According to ML-r²SCAN, the (310) facet of Au2Pd3Sc (space group Cmmm, no. 65) has a surface energy of 1.41 J/m².
At the ML-HSE06 + SOC level, Al0.375Ga0.625Sb/GaSb on InAs(001) (remark: this method failed a lab check) shows a conduction band step from Al0.375Ga0.625Sb to GaSb of -0.30 eV.
At the ML-r²SCAN+rVV10 and HSE06 level, PtHfF6·4H2O (space group P2_1/c, no. 14) shows an εs of 5.53.
At the ML-r²SCAN level, Cd4Zn3Si3S12Se (space group P-43n) shows a high-frequency dielectric constant of 5.07.
At the ML-r²SCAN+rVV10 level, cubic Cu(100) on top of trigonal La2O3(01-11) (remark: this method failed a lab check) shows a work of separation per unit area of 1.06 J/m².
At the ML-r²SCAN level, Fe2ScCeSi3 (space group C2, no. 5) shows a B0 of 104 GPa.
According to ML-r²SCAN, OsGdNa2O6 (space group C2/m, no. 12) has an enthalpy of formation of -2.06 eV/atom.
According to ML-r²SCAN, the (0001) facet of TiNiO3 (space group R-3, no. 148) has a valence band maximum below the vacuum level of 5.49 eV.
At the ML-r²SCAN+rVV10 with HSE06 band edges level, Pt3Sn(111) on YF3(001) (β-YF3 structure) shows a barrier height ΦBn of 4.96 eV.
At the ML-r²SCAN+rVV10 level, 2L-ZrTaSe4 (remark: this method failed a lab check) shows a separation energy per unit area of 0.333 J/m².
At the ML-r²SCAN level, the (100) surface of LuAu2PrS4 (space group Pmc21) shows a surface energy of 0.52 J/m².
According to ML-r²SCAN+rVV10, amorphous Y35Si23Ba22La20 oxide (remark: a learned potential made the glass) has a density ρ of 4.99 g/cm^3.
At the ML-r²SCAN level, the (112) facet of Y2S3 (space group I4_1/amd, no. 141) shows a surface energy of 0.60 J/m².
According to ML-r²SCAN+rVV10, W25.5La6O34.2N34.2 glass (remark: a learned potential made the glass) has a Young's modulus (Y) of 95 GPa.
According to ML-r²SCAN, the (001) facet of Ru2YHoB4 (space group Amm2, no. 38) has a surface energy of 1.96 J/m².
At the ML-r²SCAN level, Sc3AuP2 (space group Cmmm, no. 65) shows a plasma energy ħω_p of 3.13 eV.